Estimated by a model fitted to DFT

HfO2 (P21/c), As_O–V_O pair, q = -1, monoclinic | ML-r2SCAN | long-range migration barrier: 3.26 eV
ZrSiO4 (I41/amd), interstitial platinum diffusion, zircon-type, charge +2 | ML-estimated HSE06 | migration barrier: 1.09 eV
BeO (P63mc), +1 state of diffusing Au interstitials, wurtzite | ML-r2SCAN | migration barrier: 0.65 eV
SiGe (F-43m), Ag migration by the interstitial mechanism, ordered zinc-blende, charge 0 | ML-predicted r2SCAN | long-range migration barrier: 0.46 eV
Si3N4 (P63/m), diffusing Zr interstitials in charge state +4, β-phase | ML-predicted HSE06 | rate-limiting migration barrier: 0.76 eV
Y3Al5O12 (Ia-3d), vanadium migration by the interstitial mechanism, garnet, charge +3 | surrogate r2SCAN meta-GGA | migration barrier: 1.21 eV
monoclinic O2Zr, interstitial vanadium diffusion, q=+2 | ML-predicted DFT (r2SCAN) | migration barrier: 2.71 eV
Si2N2O, interstitially diffusing Mn with charge 0, orthorhombic | ML-HSE06 | migration barrier: 0.41 eV